A fitted model's guesses for known or invented materials (not calculations):

Cl_{O} in Y2Si2O7 in P2_1/c (growth conditions most conducive to defect formation) was studied in ML-r2SCAN with HSE06 band edges (remark: further charges may be stable), where its formation energy with Fermi level at valence band top (charge +1) equals -2.14 eV.
Au_{i} in Y3Au3Sb4 in I-43d (growth conditions most conducive to defect formation) was studied in ML-r2SCAN with HSE06 band edges (remark: further charges may be stable), where its formation energy with Fermi level at valence band top (charge +1) equals 0.00 eV.
Gd_{Sr} in SrSe2 in Fdd2 (growth conditions most conducive to defect formation) was studied in ML-r2SCAN+rVV10 with HSE06 band edges (remark: further charges may be stable), where its formation energy with Fermi level at valence band top (charge +1) equals -0.42 eV.
Br_{Se} in HgZn2Se3 in Cc (growth conditions most conducive to defect formation) was studied in ML-r2SCAN+rVV10 with HSE06 band edges (remark: further charges may be stable), where its formation energy with Fermi level at valence band top (charge +1) equals -0.43 eV.
As_{Si} in Mg2Si in Fm-3m (growth conditions most conducive to defect formation) was studied in ML-r2SCAN with HSE06 band edges (remark: further charges may be stable), where its formation energy with Fermi level at valence band top (charge +1) equals -0.34 eV.
Within ML-r2SCAN with HSE06 band edges, Si on Sn's site in Sr2SnO4 in Pna21 (in the growth that favours it most) (remark: further charges may be stable) is found to have a formation energy with Fermi level at valence band top (charge +1) of -0.08 eV.
Within ML-r2SCAN+rVV10 with HSE06 band edges, Li_{Cd} in ordered Mg0.25Cd0.75Te in P-43m (growth conditions most conducive to defect formation) (remark: further charges may be stable) is found to have a formation energy with Fermi level at valence band top (charge +1) of 1.32 eV.
In_{Cd} in ordered Mg0.25Cd0.75Se in P-43m (growth conditions most conducive to defect formation) was studied in ML-r2SCAN+rVV10 with HSE06 band edges (remark: further charges may be stable), where its formation energy with Fermi level at valence band top (charge +1) equals -1.42 eV.
Ti_{Nb} in Nb2MoO8 in P1 (growth conditions most conducive to defect formation) was studied in ML-r2SCAN with HSE06 band edges (remark: further charges may be stable), where its formation energy with Fermi level at valence band top (charge +1) equals 0.07 eV.
P on Si's site in BaCa2MgSi2O8 in P-3 (in the growth that favours it most) was studied in ML-r2SCAN with HSE06 band edges (remark: further charges may be stable), where its formation energy with Fermi level at valence band top (charge +1) equals -3.49 eV.
Within ML-r2SCAN+rVV10 with HSE06 band edges, H_{i} in AgCd2AlTe4 in I-42m (growth conditions most conducive to defect formation) (remark: further charges may be stable) is found to have a formation energy with Fermi level at valence band top (charge +1) of 0.99 eV.
Within ML-r2SCAN with HSE06 band edges, V_{Sn} in ordered Sn0.75Ge0.25O2 in P2 (growth conditions most conducive to defect formation) (remark: further charges may be stable) is found to have a formation energy with Fermi level at valence band top (charge +1) of 6.61 eV.